# Output of a DFT surrogate for known or invented materials (not first-principles results)

## ordered BaIn₀.₅Al₀.₅SeS (No. 1)
ML-r2SCAN results
Eb (electron polaron): 54 meV

## ordered Zn₃Mo₀.₆W₀.₄O₆ (No. 15)
ML-r2SCAN+rVV10 and r2SCAN results
Eb (electron polaron): 221 meV

## Sn₂Bi₂Te₅ (No. 164)
ML-r2SCAN+rVV10 and r2SCAN results
Eb (electron polaron): 3 meV

## RbHSO4 (P1)
ML-r2SCAN results
Eb (electron polaron): 174 meV

## YScS₃ (No. 36)
ML-r2SCAN+rVV10 and r2SCAN results
Eb (electron polaron): 72 meV

## HfCa₂Ba₂As₄ (No. 137)
ML-r2SCAN results
Eb (electron polaron): 34 meV

## ZrOSe (No. 198)
ML-r2SCAN results
Eb (electron polaron): 58 meV

## Ag2Cr2SiS6 (Cc)
ML-r2SCAN results
Eb (electron polaron): 46 meV

## HfTaV₃O₁₂ (No. 161)
ML-r2SCAN results
Eb (electron polaron): 260 meV

## Ca2CdO4 (I41/a)
ML-r2SCAN results
Eb (electron polaron): 134 meV

## Hg₄Cd₂Ho₂Te₅O₄ (No. 1)
ML-r2SCAN+rVV10 and r2SCAN results
Eb (electron polaron): 18 meV

## Ag₂BAlO₄ (No. 82)
ML-r2SCAN results
Eb (electron polaron): 90 meV